CoCr2Ru3(PO4)6 [P1] / ML-r2SCAN+U shifted to the HSE06 gap / direct absorption onset at α = 1 μm⁻¹: 1.56 eV
Ga1 Ni2 Sb1 Ti2 [No. 122] / ML-r2SCAN shifted to the HSE06 gap / direct absorption onset at α = 1 μm⁻¹: 1.04 eV
RhI2Br [C2/m] / ML-r2SCAN+rVV10 shifted to the HSE06 gap / direct absorption onset at α = 1 μm⁻¹: 2.17 eV
Ag1 Cl6 Fe1 K1 [No. 5] / ML-r2SCAN+U+rVV10 shifted to the HSE06 gap / direct absorption onset at α = 1 μm⁻¹: 1.55 eV
Cu2MnSnS4 [I-42m] / ML-r2SCAN+rVV10 shifted to the HSE06 gap / direct absorption onset at α = 1 μm⁻¹: 1.43 eV
C18H30F2O2N2 [No. 2] / ML-r2SCAN+rVV10 shifted to the HSE06 gap / direct absorption onset at α = 1 μm⁻¹: 4.89 eV
Hf3 S11 Se2 Sr4 Y2 [No. 88] / ML-r2SCAN+rVV10 shifted to the HSE06 gap / direct absorption onset at α = 1 μm⁻¹: 2.54 eV
Ra3SrAl4Bi4Mo4O24 [P-1] / ML-r2SCAN shifted to the HSE06 gap / direct absorption onset at α = 1 μm⁻¹: 1.68 eV